Rough figures, taken from calculations and perturbed at random.

The value we adopt for the approximate HSE06 hybrid DFT (2−/1−) CTL above the VBM of a vacancy of O next to a vacancy of O in monoclinic HfO2 (P21/c) is 4.98 eV.
We report the approximate PBE0 (1−/0) CTL above the VBM for a pair made of a substitutional Si impurity at the Sc site and a substitutional Zr impurity at the Sc site in cubic Sc2O3 as 5.8 eV.
Evaluating the migration barrier in the (0 0 1) plane for vacancy-assisted diffusion of substitutional Ga on Al sites in AlN (P6_3mc, wurtzite, charge state -3) with approximate r2SCAN meta-GGA gives 2.16 eV.
With the approximate r2SCAN meta-GGA functional, the segregation energy from bulk InP for magnesium substituted for aluminum or indium at the interface between In0.5Al0.5As and the InP(001) substrate (1.43 x 10^14 cm^-2) works out to about -0.1 eV.
For Al in place of Ge or Si at the interface of Ge on Si(001) (1.69×10¹⁴ per cm²), the approximate HSE06 hybrid DFT energy of segregation from the silicon interior to the interface is -0.64 eV.
Checked the approximate r2SCAN+rVV10 with HSE06 band edges valence-band edge of PtSSe above that of HfSeS for a HfSeS/PtSSe van der Waals heterostructure (remark: this method failed a lab check: barrier for holes) and got about 0.0 eV.
For reference, the approximate r2SCAN meta-GGA activation energy of the diffusion coefficient for vacancy-assisted diffusion of substitutional Cu on Nb sites in Nb (Im-3m, bcc) is 3.97 eV.
For the upper bound on the 3D migration barrier of Si migration by the vacancy mechanism in Al2O3 (R-3c, corundum, on Al's site, paired with a vacancy of Al, charge -2), approximate r2SCAN meta-GGA yields about 3.09 eV.
Q: What is the approximate HSE06 hybrid DFT binding energy of the complex for neutral defects (positive = bound) for a pair made of a substitutional La impurity at the Zr site and a substitutional N impurity at the O site in ordered Hf0.5Zr0.5O2 (Pc, long-range-ordered alloy)? A: 1.02 eV.
This section concerns a BiGaO3/KTaO3 heterostructure, strained to BiGaO3 (001) (remark: this method failed a lab check: barrier for electrons), whose conduction-band edge of KTaO3 above that of BiGaO3 in approximate dielectric-dependent hybrid + spin-orbit coupling is -0.5 eV.
Within the approximate r2SCAN+rVV10 with HSE06 band edges approximation, the conduction-band edge of Ca(OH)2 above that of WSe2 for a Ca(OH)2/WSe2 van der Waals heterostructure takes the value 2.64 eV.
The value we adopt for the approximate r2SCAN+rVV10 work of separation of a Fm-3m TiN(100)/I-42d CdSiAs2(101) junction (remark: this method failed a lab check: work of separation) is 0.48 J/m².
For a pair made of a substitutional Al impurity at the Ga site and a substitutional In impurity at the Ga site in β-Ga2O3 (C2/m), we find the approximate HSE06 hybrid DFT binding energy of the complex for neutral defects (positive = bound) to be 0.57 eV.
Approximate HSE06 + spin-orbit coupling puts the valence-band edge of AlAs above that of In0.3125Ga0.6875As0.75P0.25 for AlAs/In0.3125Ga0.6875As0.75P0.25 on Al0.625Ga0.375As(001) at about -0.71 eV.
The migration barrier in the (0 0 1) plane that approximate HSE06 hybrid DFT assigns to C migration by the vacancy mechanism in AlN (P63mc, wurtzite, on N's site, paired with a vacancy of N, charge 0) is 4.89 eV.
Note that the approximate r2SCAN meta-GGA highest transition-state energy among solute hops for F migration by the vacancy mechanism in Al2O3 (R-3c, corundum, on O's site, paired with a vacancy of O, charge +3) (remark: The guest and the vacancy have formal charges of one sign, so they may repel, and be kept together only by the definition) is about 1.38 eV.
In this work, the metastable (0/1+) CTL above the VBM for a pair made of a substitutional C impurity at the O site and a substitutional Ta impurity at the Hf site in monoclinic HfO2 at the approximate HSE06 hybrid DFT level is about 2.8 eV.
The predicted electron Schottky barrier shift ΔφBn for an amorphous Ti0.50Si0.50 contact on Si (sample 1) with S in place of the Si atom at site 9 in the film (adjacent to 6 Ti and 3 Si), using approximate HSE06 + spin-orbit coupling, is about -0.01 eV.
